Machine-learning estimates, not calculations

[ML-r2SCAN] InP (space group F-43m), +1 state of W atom at an interstitial site, zinc-blende: migration barrier = 1.09 eV
[estimated r2SCAN] fluorite CaF2, Sn interstitial carrying total charge +4: activation energy for migration = 2.64 eV
[estimated r2SCAN] GaSb (space group F-43m), interstitial Co diffusion, zinc-blende, charge +1: energy barrier for diffusion (excluding formation) = 0.38 eV
[surrogate r2SCAN] WSe2 (space group P63/mmc), Hf(i) in charge state +2, bulk 2H: hopping barrier for long-range diffusion = 1.74 eV
[estimated HSE06] LiTaO3 (space group R3c), aluminum migration by the interstitial mechanism, rhombohedral, charge +1: kinetic barrier to long-range diffusion = 1.52 eV
[ML-HSE06] GeO2 (space group P3121), I migration by the interstitial mechanism, α-quartz, charge +3: long-range migration barrier = 1.18 eV
[ML-r2SCAN] bixbyite Sc2O3, Sb(i) in the +5 charge state: migration energy = 2.5 eV
[estimated r2SCAN] YOF (space group R-3m), Hf atom at an interstitial site [+2], rhombohedral: long-range migration barrier = 1.81 eV
[surrogate r2SCAN] ZnTe (space group F-43m), Si(i)^+4, zinc-blende: long-range migration barrier = 1.42 eV
[ML-predicted HSE06] SiC (space group P63mc), Ni(C) diffusing via V(C) [+1], 4H: activation energy for migration = 4.79 eV
[ML-estimated r2SCAN] orthorhombic YF3, +1 state of Cu_i: migration barrier = 1.13 eV
[ML-estimated HSE06] silicon, B on Si moving with a neighbouring V_Si with charge +1: kinetic barrier to long-range diffusion = 2.13 eV
[ML-predicted r2SCAN] diamond, O_C-V_C pair with charge -2: diffusion barrier = 5.65 eV
[surrogate r2SCAN] Cu2O, +3 state of Mo interstitial, cuprite: migration barrier = 0.97 eV
[ML-estimated r2SCAN] SiO2, P_O with a neighbouring V_O in charge state -1, α-quartz: energy barrier for diffusion (excluding formation) = 4.78 eV
[surrogate r2SCAN] Ru (space group P63/mmc), Al_Ru-V_Ru pair, hcp: rate-limiting migration barrier = 2.13 eV
[ML-r2SCAN] α-Al2O3, Ag interstitial with charge 0: hopping barrier for long-range diffusion = 1.45 eV
[ML-predicted r2SCAN] zinc-blende CdTe, S_int with charge +2: migration barrier = 0.67 eV
[surrogate r2SCAN] TiO2 (space group I41/amd), Co atom at an interstitial site, q = +2, anatase: migration barrier = 0.82 eV
[ML-estimated r2SCAN] InGaZnO4 (space group P2/m), migration of interstitial S, ordered crystalline, charge -2: rate-limiting migration barrier = 1.16 eV
[surrogate r2SCAN] HfO2, Au_int in charge state +1, polar orthorhombic: migration barrier = 1.21 eV
[estimated r2SCAN] LaAlO3 (space group R-3c), As interstitial in the +5 charge state, rhombohedral: long-range migration barrier = 2.79 eV
[ML-predicted r2SCAN] SnO2 (space group P42/mnm), Ti in interstitial configuration [+2], rutile: diffusion barrier = 1.4 eV
[ML-estimated r2SCAN] β-Ga2O3, Co_i^0: migration barrier = 0.09 eV